ML-r²SCAN with HSE06's shift gives YZrSiOxNy glass (Y:Zr:Si = 67:19:14, O:N = 94:6) (remark: a learned potential made the glass; this method failed a lab check) an estimated optical band gap (Tauc) of 4.53 eV. ML-r²SCAN+rVV10 predicts that amorphous Sb53As22Te25 (remark: a learned potential made the glass) has an energy of formation from the elements of 0.08 eV per atom. ML-r²SCAN+rVV10 predicts that Rh(001) on MnP-structured NiSi(111) (remark: this method failed a lab check) has a work of separation W_sep of 4.79 J/m^2. ML-r2SCAN gives the IrSc–amorphous Al₂O₃ interface (remark: a learned potential made the glass) a work of separation W_sep without relaxation of 3.18 J/m^2. ML-r²SCAN with HSE06 band edges predicts that Th on In's site in In3GaO6 (space group R-3) (in the growth that favours it most) (remark: further charges may be stable) has a formation energy for EF in the middle of the band gap of -0.90 eV. ML-r2SCAN gives InAu₂PdBa₈ (space group P2/m, no. 10) a plasma energy of 1.69 eV. ML-r²SCAN+rVV10 with HSE06 band edges gives the monoclinic HgCdO₂(111̄)/orthorhombic Ag₂SeO₄(011) interface an Ev(HgCdO₂) - Ev(Ag₂SeO₄) of 0.17 eV. ML-r2SCAN gives Co₅₆Nb₂₆Ta₉Ni₉ amorphous alloy (remark: a learned potential made the glass) a ρ of 9.93 g cm⁻³. ML-r2SCAN gives a-Sb₂₇Sn₁₆Ge₂₅S₃₂ (remark: a learned potential made the glass) a total dielectric constant (electronic + ionic) of 33.1. an ML model of the study of adsorption in HSE06 (starting from r²SCAN's structures) predicts that the (100) surface of LaMg2Ga2 (space group P4/mmm) has a hybrid-DFT (HSE06) adsorption energy for *H of -0.71 eV. ML-r2SCAN gives a neutral missing Br atom (VBr) in Ru₄Fe₄Br₁₃ (space group P2/c, no. 13) (Br-rich growth conditions) an energy of formation of 2.51 eV. ML-r2SCAN predicts that Mn₅CuPo₆ (space group P3̄1m, no. 162) has a compression modulus of 46.1 GPa. ML-HSE06 gives Al on the N site (AlN) in AlCa₃N₃ (space group Pnma, no. 62) (remark: further charges may be stable) an ε(0/-) − Ev of 2.16 eV. ML-r²SCAN+rVV10 gives amorphous 59.3Ta₂O₅–17.7Bi₂O₃–23SiO₂ (mol%) (remark: a learned potential made the glass) a Young's modulus (Y) of 77 GPa. ML-r²SCAN+rVV10 with HSE06 band edges predicts that RuAl(110) on TiO2-ended BaTiO3(001) (cubic perovskite structure) has a ΦBn of 0.11 eV. ML-r²SCAN+rVV10 gives amorphous Ba7Se59Te34 (remark: a learned potential made the glass) an energy of formation from the elements of -0.07 eV per atom. ML-r²SCAN and HSE06 gives BaSiSeS₂ (space group Pc, no. 7) a static dielectric constant κ of 10.5. ML-r²SCAN+rVV10 gives a-Cu₂₉H₄₇Si₂₄ (1.384 g/cc) (remark: a learned potential made the glass) an energy of formation from the elements of 0.09 eV per atom. ML-r2SCAN gives a neutral missing O atom (VO) in bismuth tungstate (space group Pca2₁, no. 29) (O-rich growth conditions) an energy of formation of 3.88 eV. ML-r2SCAN predicts that AgCuLiCs₂F₇ (space group Fm3̄m, no. 225) has a hole eff. mass of 2.33 m0. ML-r²SCAN+U predicts that CoBiSbO₆ (space group P4₂nm, no. 102) (temperature: 300 K) has a lattice thermal conductivity κ_pure of isotopically pure material of 13.2 W/mK. ML-r²SCAN+rVV10 gives amorphous 71SiO₂–18.1Ga₂O₃–11Al₂O₃ (mol%) (remark: a learned potential made the glass) a ρ of 2.94 g cm⁻³. ML-r2SCAN predicts that amorphous 80HfO₂–20ZrO₂ (mol%) (remark: a learned potential made the glass) has a total dielectric constant (electronic + ionic) of 20.3. ML-r²SCAN+rVV10 with HSE06 band edges gives C49 ZrSi₂(001)/cubic BaS(100) (remark: this method failed a lab check) a ΦBn of 0.83 eV.